ML estimates for known or invented materials.

RbSbIO2F7(11-20) in R-3, #148 by ML-r2SCAN+rVV10 -> IP 8.55 eV
Ca7BeZr12O32 in Cm, (11-1) surface by ML-r2SCAN meta-GGA -> IP 6.01 eV